Estimated by a model fitted to DFT

{"formula": "CoSi2", "sg": "Fm-3m", "case": "Lu migration by the vacancy mechanism, fluorite-type, on Si's site, paired with a vacancy of Si", "xc": "ML-r2SCAN", "migration enthalpy [eV]": 2.26}
{"formula": "WSe2", "case": "Ti_i [+1], bulk 2H", "xc": "surrogate r2SCAN", "activation energy for migration [eV]": 1.63}
{"formula": "YF3", "sg": "Pnma", "case": "diffusing Cr interstitials, q = +2, orthorhombic", "xc": "surrogate r2SCAN", "rate-limiting migration barrier [eV]": 1.55}
{"formula": "Y2O3", "case": "vacancy-assisted Mn on Y sites (with V_Y) in charge state -1, bixbyite", "xc": "ML-r2SCAN", "migration barrier [eV]": 2.67}
{"formula": "CdTe", "case": "interstitially diffusing N, q = -1, zinc-blende", "xc": "ML-predicted r2SCAN", "energy barrier for diffusion (excluding formation) [eV]": 0.9}
{"formula": "SiC", "case": "substitutional Mn on the C sublattice diffusing with a C vacancy, q = -3, 4H", "xc": "surrogate HSE06", "migration barrier [eV]": 4.21}
{"formula": "Ge", "sg": "Fd-3m", "case": "vacancy-assisted Mo on Ge sites (with V_Ge), q = -2, diamond-cubic", "xc": "ML-estimated r2SCAN", "kinetic barrier to long-range diffusion [eV]": 1.52}
{"formula": "LiTaO3", "case": "interstitial Br [-1], rhombohedral", "xc": "ML-predicted r2SCAN", "rate-limiting migration barrier [eV]": 1.09}
{"formula": "ZrO2", "case": "S in interstitial configuration carrying total charge -2, tetragonal", "xc": "ML-predicted r2SCAN", "energy barrier for diffusion (excluding formation) [eV]": 1.26}
{"formula": "bixbyite In2O3", "case": "0 state of Fe on interstitial sites", "xc": "estimated r2SCAN", "migration enthalpy [eV]": 0.68}
{"formula": "YOF", "case": "Au_int carrying total charge -1, rhombohedral", "xc": "ML-predicted HSE06", "diffusion barrier [eV]": 1.46}
{"formula": "GaP", "sg": "F-43m", "case": "Mn in interstitial configuration with charge +1, zinc-blende", "xc": "estimated r2SCAN", "migration barrier [eV]": 0.56}